Surrogate-model predictions

1. c-Si, silver at a substitutional site paired with interstitial cobalt: ML-predicted HSE06 binding energy (positive if they attract) (Ag_Si(-1) + Co_i(+1) → Ag_Si–Co_i(0)) 1.1 eV